ML-r²SCAN gives Zr2V3Al (space group R-3m, No. 166) a predicted band gap of 0.00 eV. ML-r²SCAN gives LaInGe (space group C2/m, No. 12) a predicted band gap of 0.00 eV. ML-r²SCAN predicts that Cu3Mg2BiO6 (space group R-3c) has a predicted band gap of 0.51 eV. ML-r²SCAN predicts that cesium neodymium tetraphosphate (space group P21, No. 4) (remark: 4f levels left out) has a predicted band gap of 6.30 eV. ML-r²SCAN gives LiCa16Ag7Sc8O32 (space group I4/mmm) a predicted band gap of 2.24 eV. ML-r²SCAN gives Cs4MoS7 (space group P-1, No. 2) a predicted band gap of 1.21 eV. ML-r²SCAN+rVV10 predicts that PPoS3 (space group P21/m, No. 11) has a predicted band gap of 0.00 eV. ML-r²SCAN predicts that AlPd3PtRh (space group P-3m1) has a predicted band gap of 0.00 eV. ML-r²SCAN gives TbAuCd (space group I41md, No. 109) (remark: 4f levels left out) a predicted band gap of 0.00 eV. ML-r²SCAN predicts that CaTaAsO6 (space group P21212, No. 18) has a predicted band gap of 3.62 eV. ML-rev-vdW-DF2 predicts that InGaNi3 (space group Pnma, No. 62) has a predicted band gap of 0.00 eV. ML-r²SCAN gives Hf4Mg3GaGe4Sb2 (space group P1, No. 1) a predicted band gap of 0.00 eV. ML-r²SCAN predicts that ScPd2RuB (space group Imm2, No. 44) has a predicted band gap of 0.00 eV. ML-r²SCAN gives CuAs2 (space group P21/c, No. 14) a predicted band gap of 0.45 eV. ML-r²SCAN gives La3CrGa6Co6Ru (space group I-42m, No. 121) a predicted band gap of 0.00 eV. ML-r²SCAN+rVV10 gives Pb2La2O7 (space group Imma, No. 74) a predicted band gap of 1.31 eV.